- Cs2SrMo2O8 in R-3m: ML-DFT-r2SCAN bulk elastic modulus 35.7 GPa
- Sc2Se5 in Cc: ML-r2SCAN+rVV10 bulk elastic modulus 44.3 GPa
- rhombohedral Ba2PI in R-3m, No. 166: ML-r2SCAN+rVV10 bulk elastic modulus 28.6 GPa
- rhombohedral CdTi2Se5O in R3m, No. 160: ML-DFT-r2SCAN bulk elastic modulus 35.7 GPa